Estimates for ideal, clean interfaces

Fm$\bar{3}$m CaF$_2$ (110)/Cmcm La$_3$TaO$_7$ (001) stack; estimated r2SCAN+rVV10; work of separation: 1.71 J/m²
Fm$\bar{3}$m Rh$_2$P (100)/Fd$\bar{3}$m LaMg$_2$ (100) stack; estimated r2SCAN+rVV10; work of separation: 3.96 J/m²
Pm$\bar{3}$m ZrRu (110)/Im$\bar{3}$m Ta (111) stack; estimated r2SCAN+rVV10; work of separation: 3.98 J/m²
Fm$\bar{3}$m ScN (100)/Fm$\bar{3}$m MgO (100) stack; estimated r2SCAN+rVV10; work of separation: 0.63 J/m²
Fm$\bar{3}$m ThSe (100)/P4/nmm LaCuOS (001) stack; estimated r2SCAN+rVV10 (remark: this method failed a lab check: work of separation); work of separation: 1.29 J/m²
I4/m Nb5Se4(100) on I41md NbP(101); estimated r2SCAN+rVV10; work of separation: 1.86 J/m²
Pm-3m LiTl(111) on R-3c AlF3(10-11); estimated r2SCAN+rVV10 (remark: this method failed a lab check: work of separation); work of separation: 1.09 J/m²
P4/mmm TiAlN$_2$ (110) [rock salt (100)]/R$\bar{3}$m KDyS$_2$ (10$\bar{1}$4) stack; estimated r2SCAN+rVV10 (remark: this method failed a lab check: work of separation); work of separation: 1.05 J/m²
P63/mmc WS2(0001) on R-3 Y6WO12(11-20); estimated r2SCAN+rVV10; work of separation: 0.43 J/m²
Ca (001) deposited on Ti$_2$N (101) (anti-rutile type); estimated r2SCAN+rVV10 (remark: this method has passed no lab check, and failed one on pairs that react); work of separation: 1.8 J/m²
P6$_3$/mmc Zr (10$\bar{1}$1)/Fddd BaAu$_2$P$_4$ (011) stack; estimated r2SCAN+rVV10 (remark: this method failed a lab check: work of separation); work of separation: 2.93 J/m²
Pnma BiCuS$_2$ (001)/Pa$\bar{3}$ PtP$_2$ (100) stack; estimated r2SCAN+rVV10; work of separation: 0.87 J/m²
W (110) deposited on LiTaO$_3$ (11$\bar{2}$0) (lithium niobate type); estimated r2SCAN+rVV10 (remark: this method failed a lab check: a work of adhesion's change between two substrates); work of separation: 2.14 J/m²
Hf(0001) on CoSi2(110) (fluorite structure); estimated r2SCAN+rVV10 (remark: this method has passed no lab check, and failed one on pairs that react); work of separation: 4.47 J/m²
Fm-3m SrF2(111) on F-43m GaSb(110); estimated r2SCAN+rVV10; work of separation: 0.26 J/m²
P-3m1 SrMg2As2(0001) on F-43m GaAs(111)B; estimated r2SCAN+rVV10; work of separation: 1.15 J/m²
Pnma Ni$_2$Si (001)/Cmcm YGe (010) stack; estimated r2SCAN+rVV10; work of separation: 2.95 J/m²
R$\bar{3}$c Fe$_2$O$_3$ (10$\bar{1}$1)/R$\bar{3}$c GaF$_3$ (01$\bar{1}$2) stack; estimated r2SCAN+rVV10; work of separation: 0.86 J/m²
R32 Ni$_3$Se$_2$ (10$\bar{1}$1)/Cmcm YSi (001) stack; estimated r2SCAN+rVV10; work of separation: 1.76 J/m²
P$\bar{3}$m1 CaMg$_2$Sb$_2$ (0001)/P6$_3$/mmc BaAgSb (11$\bar{2}$0) stack; estimated r2SCAN+rVV10; work of separation: 0.88 J/m²
Cmcm YSi (111)/Fm$\bar{3}$m NaBr (110) stack; estimated r2SCAN+rVV10 (remark: this method failed a lab check: work of separation); work of separation: 0.54 J/m²
Au (001) deposited on ZrO$_2$ ($\bar{1}$11) (baddeleyite structure); estimated r2SCAN+rVV10 (remark: this method failed a lab check: a work of adhesion's change between two substrates); work of separation: 0.86 J/m²
R-3m Bi2Se3(0001) on R-3m RbHoO2(0001); estimated r2SCAN+rVV10; work of separation: 0.34 J/m²
Im$\bar{3}$m Mo (111)/Im$\bar{3}$m Ir$_3$Ge$_7$ (110) stack; estimated r2SCAN+rVV10; work of separation: 3.75 J/m²
Pm-3m TiRu(111) on P63mc AlN(10-10); estimated r2SCAN+rVV10 (remark: this method failed a lab check: work of separation); work of separation: 2.51 J/m²
AgMg (110) deposited on O-terminated PdCoO$_2$ (0001) (delafossite type); estimated r2SCAN+rVV10 (remark: this method has passed no lab check, and failed one on pairs that react); work of separation: 3.96 J/m²
V (110) deposited on OsO$_2$ (110) (rutile type); estimated r2SCAN+rVV10 (remark: this method has passed no lab check, and failed one on pairs that react); work of separation: 5.2 J/m²
P4/nmm ThOS (001)/Fdd2 Au$_2$O$_3$ (110) stack; estimated r2SCAN+rVV10; work of separation: 2.5 J/m²
Os (0001) deposited on ZrO$_2$ ($\bar{1}$11) (baddeleyite structure); estimated r2SCAN+rVV10 (remark: this method failed a lab check: a work of adhesion's change between two substrates); work of separation: 1.56 J/m²
Pm$\bar{3}$m TmTl (110)/I4$_1$/a SrWO$_4$ (001) stack; estimated r2SCAN+rVV10 (remark: this method failed a lab check: work of separation); work of separation: 1.33 J/m²
I4$_1$/amd Zr$_9$S$_2$ (001)/Fddd InOF (011) stack; estimated r2SCAN+rVV10 (remark: this method failed a lab check: work of separation); work of separation: 3.81 J/m²
Fm$\bar{3}$m Ir (100)/Pm$\bar{3}$m ZrRu (110) stack; estimated r2SCAN+rVV10; work of separation: 5.89 J/m²